ML estimates for materials that may not exist (not first-principles results).

Formula & Symmetry & Case & Method & Work function φ [eV] \\
\hline
(110)-oriented orthorhombic CaBi2IrO8 surface & #65 & - & ML-DFT-r2SCAN & 5.8 \\
Ba3TaAs4 & Pnma & (100) surface & ML-r2SCAN+rVV10 & 3.2 \\
GeV3OS4 & P3 & (20-21) surface & ML-r2SCAN+rVV10 & 4.9 \\
GeTe2 & Pa-3 & (210) surface & ML-r2SCAN+rVV10 & 4.7 \\
VIrNiS$_4$ (001) surface & Imm2, no. 44 & - & ML-DFT-r2SCAN & 5.4 \\
Co7Ge2 & P21/m & (100) surface & ML-DFT-r2SCAN & 4.5 \\
Ga$_7$Au$_4$Sc$_3$ (001) surface & C2/m, no. 12 & - & ML-DFT-r2SCAN & 4.4 \\
SnPt$_3$ (101) surface & I4/mcm, no. 140 & - & ML-DFT-r2SCAN & 5.1 \\
PdLa$_4$Ge (001) surface & P4mm, no. 99 & - & ML-DFT-r2SCAN & 3.0 \\
In$_3$Sc$_{32}$AsP$_3$Se$_{16}$ (010) surface & Cm, no. 8 & - & ML-DFT-r2SCAN & 3.4 \\
CaC$_7$ (001) surface & C2/m, no. 12 & - & ML-r2SCAN+D4 & 3.1 \\
Lu$_3$NaN$_3$ (001) surface & P4/mmm, no. 123 & - & ML-DFT-r2SCAN & 2.8 \\
NiSrSi$_2$ (010) surface & Cmcm, no. 63 & - & ML-DFT-r2SCAN & 3.0 \\
CdNa$_2$ (10$\bar{1}$3) surface & P6$_3$/mmc, no. 194 & - & ML-r2SCAN+rVV10 & 2.7 \\
Ga$_7$TiHf$_8$ (113) surface & P4/mmm, no. 123 & - & ML-r2SCAN+rVV10 & 4.2 \\
W3SiN5 & P-6m2 & (10-13) surface & ML-DFT-r2SCAN & 4.6 \\